compound  symmetry  method  predicted band gap [eV]
tetragonal La5Am2Th3SbO8Te  No. 99  ML-HSE06  0.00
Bi2Sn2Te3  R-3m  ML-HSE06  0.00
Hg4TeS3  Pmn21  ML-HSE06+D3  0.20
triclinic LiLa2CuO2Po2  No. 1  ML-HSE06  2.09
monoclinic K4Hg2PdSe6  No. 9  ML-HSE06  1.24
tetragonal LiSnSSe3  No. 136  ML-HSE06  0.00
C16H21ClO  P21  ML-HSE06  4.80
tetragonal Ra4Sc5GaSnTe6Se  No. 123  ML-HSE06  0.00
Rb8Zn3BeTi4O16  P1  ML-DD-RSH-CAM with spin-orbit coupling  7.26
SbICl2  P21/m  ML-HSE06+D3  3.10
rhombohedral Ag3AsO4  No. 161  ML-HSE06  1.46
triclinic ScGaCu3PoBi5S11  No. 1  ML-HSE06  1.42
orthorhombic Ba2YbInSe5  No. 36  ML-HSE06  1.43
tetragonal PtCaO2  No. 122  ML-DD-r2SCANH with spin-orbit coupling  3.13
rhombohedral MgTiSi2GeO9  No. 148  ML-HSE06  4.82
Al3Cr2IrF18  C2  ML-G0W0 with spin-orbit coupling  5.19
monoclinic MnC4O5Fe  No. 15  ML-HSE06  3.60
rhombohedral LaHf3CdBiO10  No. 161  ML-HSE06  4.76
orthorhombic MgInS(PS4)  No. 62  an ML model of an optimally tuned hybrid with spin-orbit coupling  3.87
monoclinic Na6LaGdCl2O8  No. 15  ML-HSE06  4.39
tetragonal Ba7Gd2Hf5Se20  No. 139  ML-HSE06  1.16
rhombohedral Tl6PoTeCl14  No. 160  ML-HSE06  2.73
monoclinic Sr2U6Zn3CoO22  No. 4  ML-HSE06  3.16
monoclinic Cs2LiAsO4  No. 11  ML-HSE06  5.81
hexagonal ordered W0.5Mo1.5N3  No. 189  ML-HSE06  0.04
monoclinic PdAu2GeSe3S  No. 8  ML-HSE06+D3  0.98
orthorhombic Sc7PS8  No. 63  ML-HSE06  0.00
cubic InMnF6  No. 225  ML-HSE06  3.04
monoclinic Sr3N2H4  No. 12  ML-HSE06  2.68
orthorhombic K2Cu3AlTe4  No. 21  ML-HSEsol  1.70
orthorhombic Mg2MnNi3S8  No. 25  ML-HSE06  0.08
monoclinic Ag4MnSe4  No. 5  ML-HSE06  0.00